According to ML-r2SCAN, ordered Sr5Ga3Sn4.5Ge2.5Rh10 (space group P-4m2) has a mean ε2 over 800–2500 nm (interband only, no Drude term) of 36. According to ML-r2SCAN, SnSc4C2P (space group P-6m2) has a hyperbolic window width of 0.55 eV. At the ML-r2SCAN level, CuZnHgF6 (space group P42nm) shows a m_h* (ab plane) of 11 m_e. According to ML-r2SCAN shifted to the HSE06 gap + SOC, Se12H10W12Ti3 (space group C2/c) has a long-wavelength refractive-index anisotropy of 0.3. According to ML-r2SCAN, Pd3Fe16Ga3Ti2 (space group Pmmm) has a lowest plasmon frequency of 16 eV. At the ML-r2SCAN+U and HSE06 level, Y2CuO4 (space group I4_1/amd) shows a total infrared intensity of 5522 km/mol. According to ML-r2SCAN, RuUSb2 (space group P4/nmm) has a C13 of 58 GPa. According to ML-r2SCAN+rVV10, Th2RbSe6 (space group Immm) has a maximum plasma frequency of 5.6 eV. According to ML-r2SCAN, AlGaCa (space group Imma) has a reflectivity (633 nm) of 60 %. According to ML-r2SCAN, NaHf2B5 (space group R-3m) has a reflectivity (633 nm) of 43 %. According to ML-HSE06, YVCl6 (space group Fm-3m) has an electronic contribution to the polarizability of 21 Å³ per formula unit. According to ML-r2SCAN, ReScTa2 (space group P4/mmm) has an absorption cross section per unit volume of a small sphere in water from 700 to 1350 nm of 4.6 μm²/μm³. According to ML-r2SCAN+rVV10, Gd2SiBr2 (space group P-3m1) has an energy separation to the next valence band of the same spin of 0.00 eV. At the ML-r2SCAN level, Na2CuO2 (space group I4_1/amd) shows a binding energy E_pol of a hole polaron of 237 meV. According to ML-r2SCAN, Al2Rh4HfSc (space group P4/mmm) has a solar absorptance of an opaque sample of 50 %. At the ML-r2SCAN+U level, Ni3WO6 (space group R3) shows an energy separation to the next valence band of the same spin of 0.00 eV. At the ML-r2SCAN level, Mo2Hf2As3 (space group C2/m) shows a C33 of 254 GPa. According to ML-r2SCAN, AlGe3N5 (space group P6_3/m) has a θ_D of 647 K. According to ML-HSE06, Li2SrP4O12 (space group P63/mmc) has a refractive index anisotropy (Δn) of 0.02. According to ML-r2SCAN+rVV10 with HSE06 band edges, Pmmn Cu3Ge(100) on Cmc21 Zn2PN3(100) (remark: this method failed a lab check) has a Schottky barrier Φ_p of 1.9 eV. At the ML-r2SCAN+rVV10 level, BaRaBr4 (space group C2/c) shows a magnetization M of 0.00 μB per atom. At the ML-r2SCAN + SOC level, (PO2)BF4 (space group P21/c) shows a valence-band linear Rashba/Dresselhaus spin-splitting coefficient of 0.000 eV Å. According to ML-r2SCAN+U, Ti6Sr2O13 (space group C2/m) has a m_e* (DOS) of 7 m_e. At the ML-r2SCAN shifted to the HSE06 gap level, K2HgSe2O6 (space group R-3m) shows a refractive index n (λ = 589 nm) of 1.9. At the ML-r2SCAN+rVV10 level, GaSrBaGe (space group R3m) shows a solar absorptance of an opaque sample of 59 %. At the ML-r2SCAN with HSE06 band edges level, the Ta5Si3/AlP(001) interface (remark: this method failed a lab check) shows a Schottky barrier Φ_p of 1.6 eV. According to ML-r2SCAN with HSE06 band edges, Br on Se's site in CuPt2Se4 (space group P2/m) (in the growth that favours it most) (remark: further charges may be stable) has a charge-state 0 formation energy (E_F at the VB maximum) of 1.2 eV. At the ML-r2SCAN level, Ca2Ba (space group Immm) shows a C33 of 23 GPa. At the ML-r2SCAN+rVV10 level, GaInCa2O5 (space group P6_3/mmc) shows an estimated E_g^dir of 2.4 eV. At the ML-r2SCAN+rVV10 level, GaKRb2As2 (space group P2_13) shows a volumetric mass density of 3.7 g/cc. According to ML-r2SCAN + SOC, LaTiNbO6 (space group Pna21) has a r2SCAN band gap with spin-orbit coupling of 3.3 eV. At the ML-r2SCAN level, LaYLu2Zn4 (space group R-3m) shows an interband ε_2 at 1 eV of 18.